Estimates from a network trained on simulations for known or invented materials (not simulated directly).

ML-r2SCAN+rVV10 with HSE06 band edges gives O replacing S in MoSeS (space group P63mc) (in the growth that favours it most) (remark: further charges may be stable) a formation energy with the Fermi level at midgap of 0.67 eV.
an ML model of the study of a defect (r2SCAN, against HSE06's band edges) gives interstitial H in InAl2P3 (space group Cc) (remark: further charges may be stable) an E_f(defect) at EF = (EV + EC)/2 for the most favorable chemical potentials of 1.91 eV.
ML-r2SCAN with HSE06 band edges gives Nb on C's site in LiB13C2 (space group Imma) (in the growth that favours it most) (remark: further charges may be stable) a formation energy with the Fermi level at midgap of 5.13 eV.
ML-r2SCAN with HSE06 band edges gives a missing Te atom in CdAg2SiSe2Te2 (space group C2) (in the growth that favours it most) (remark: further charges may be stable) a formation energy with the Fermi level at midgap of 1.62 eV.
ML-r2SCAN with HSE06 band edges predicts that As replacing Si in Al2CaSi2O8 (space group P-1) (in the growth that favours it most) (remark: further charges may be stable) has a formation energy with the Fermi level at midgap of 1.33 eV.
ML-r2SCAN+rVV10 with HSE06 band edges gives P on Se's site in MgBeSe2 (space group R3m) (in the growth that favours it most) (remark: further charges may be stable) a formation energy with the Fermi level at midgap of 0.74 eV.
an ML model of the study of a defect (r2SCAN+rVV10, against HSE06's band edges) predicts that Br replacing Se in CdMg2SeS2 (space group Cmc21) (remark: further charges may be stable) has an E_f(defect) at EF = (EV + EC)/2 for the most favorable chemical potentials of -0.04 eV.
ML-r2SCAN+rVV10 with HSE06 band edges predicts that a native Sb interstitial in AlGa4Sb5 (space group R3m) (in the growth that favours it most) (remark: further charges may be stable) has a formation energy with the Fermi level at midgap of 3.29 eV.
ML-r2SCAN with HSE06 band edges gives interstitial Ni in LaAs2 (space group Cc) (in the growth that favours it most) (remark: further charges may be stable) a formation energy with the Fermi level at midgap of 1.22 eV.
ML-r2SCAN+rVV10 with HSE06 band edges gives a S-on-In antisite defect in InScMgS4 (space group Fdd2) (in the growth that favours it most) (remark: further charges may be stable) a formation energy with the Fermi level at midgap of 1.90 eV.
ML-r2SCAN with HSE06 band edges gives interstitial Ag in Cu2GeS3 (space group Cc) (in the growth that favours it most) (remark: further charges may be stable) a formation energy with the Fermi level at midgap of 1.89 eV.
ML-r2SCAN with HSE06 band edges gives Hf replacing Mg in rocksaline MoMgN2 (in the growth that favours it most) (remark: further charges may be stable) a formation energy with the Fermi level at midgap of 1.59 eV.
ML-r2SCAN with HSE06 band edges predicts that interstitial O in Bi2Ge2O7 (space group Fd-3m) (in the growth that favours it most) (remark: further charges may be stable) has a formation energy with the Fermi level at midgap of 2.04 eV.
ML-r2SCAN with HSE06 band edges predicts that Sb replacing Zn in WZnO3F2 (space group Cmcm) (in the growth that favours it most) (remark: further charges may be stable) has a formation energy with the Fermi level at midgap of -0.91 eV.
ML-r2SCAN with HSE06 band edges predicts that N replacing O in alumotantite (TaAlO4) (in the growth that favours it most) (remark: further charges may be stable) has a formation energy with the Fermi level at midgap of 2.05 eV.
ML-r2SCAN+rVV10 with HSE06 band edges predicts that N replacing Se in GeSe2 (space group I-42d) (in the growth that favours it most) (remark: further charges may be stable) has a formation energy with the Fermi level at midgap of 2.30 eV.